Estimated by a model fitted to DFT

When the 1NN complex of the V_O defect with a single N interstitial in monoclinic HfO2 (P21/c) is calculated with ML-predicted HSE06, the energy released by the reaction v_O(+2) + N_i(+1) → v_O–N_i(+3) is 0.49 eV.
When interstitial F next to interstitial Ga in β-Ga2O3 is calculated with ML-estimated HSE06, the reaction energy gain for F_i(0) + Ga_i(+3) → F_i–Ga_i(+3) is 0.38 eV.